Surrogate-model predictions

estimated r2SCAN+rVV10 predicts that a Mo2C (010)/α-W (100) junction has an ideal work of separation (W_sep) of 5.5 J/m^2.
estimated r2SCAN+rVV10 gives a SnSe (100) [Pnma]/RbTbSe2 (10-14) junction an ideal work of separation (W_sep) of 0.5 J/m^2.
estimated r2SCAN+rVV10 gives Pm-3m ScAl3(110) on R-3 CaSnO3(01-12) (remark: this method failed a lab check: work of separation) an ideal work of separation (W_sep) of 2 J/m^2.
estimated r2SCAN+rVV10 predicts that an YAg (111)/YB6 (111) junction has an ideal work of separation (W_sep) of 1.86 J/m^2.
estimated r2SCAN+rVV10 predicts that a MgAu (100)/CaMg2N2 (0001) junction (remark: this method failed a lab check: work of separation) has an ideal work of separation (W_sep) of 1.24 J/m^2.
estimated r2SCAN+rVV10 gives P42/mnm TaO2(100) on Cmcm YSi(111) an ideal work of separation (W_sep) of 1.72 J/m^2.
estimated r2SCAN+rVV10 predicts that an Er (10-10)/TbMg (110) junction has an ideal work of separation (W_sep) of 1.97 J/m^2.
estimated r2SCAN+rVV10 gives a ScPd3 (100)/CdF2 (111) junction (remark: this method failed a lab check: work of separation) an ideal work of separation (W_sep) of 1.55 J/m^2.
estimated r2SCAN+rVV10 predicts that Fd-3m LuRh2(111) on P-3m1 NiTe2(0001) has an ideal work of separation (W_sep) of 2.29 J/m^2.
estimated r2SCAN+rVV10 predicts that a Ti2GaN (0001)/Ga (001) junction has an ideal work of separation (W_sep) of 3.84 J/m^2.
estimated r2SCAN+rVV10 gives a TaB (111)/NbPd3 (101) junction an ideal work of separation (W_sep) of 4.84 J/m^2.
estimated r2SCAN+rVV10 gives a BaAgP (0001)/Al5C3N (0001) junction an ideal work of separation (W_sep) of 0.59 J/m^2.
estimated r2SCAN+rVV10 predicts that an YGa2 (10-11)/Ge (100) junction (remark: this method failed a lab check: work of separation) has an ideal work of separation (W_sep) of 1.65 J/m^2.
estimated r2SCAN+rVV10 predicts that a hexagonal C (0001)/CoPt (001) junction has an ideal work of separation (W_sep) of 0.77 J/m^2.
estimated r2SCAN+rVV10 gives MgO (001) covered by Li (110) (remark: this method failed a lab check: a work of adhesion's change between two substrates) a separation work of 0.76 J/m^2.
estimated r2SCAN+rVV10 predicts that an Au (110)/VB2 (10-11) junction has an ideal work of separation (W_sep) of 2.61 J/m^2.